Machine-learning estimates, not calculations

Hf$_2$S (10$\bar{1}$2) grown on Ir$_2$Si (001) by ML-r2SCAN+rVV10 => work of separation W$_{sep}$ 5 J/m²